# A fitted model's guesses for real and hypothetical materials (not first-principles results)

interface between CuPd(110) and MgO(110) (rock salt type) by ML-r2SCAN+rVV10 (remark: this method failed a lab check) => interface separation energy 1.93 J m⁻²